Neural-network predictions for materials that may not exist (not first-principles results)

We ran ML-r²SCAN on rhombohedral Sn13Ni2CoU3Pm3 in #166 and found that its interband imaginary permittivity ε″ at 1.5 eV is 30.7.
When Ca4CuAg3 in Pmm2 is calculated with ML-r²SCAN, the interband imaginary permittivity ε″ at 1.5 eV is 13.9.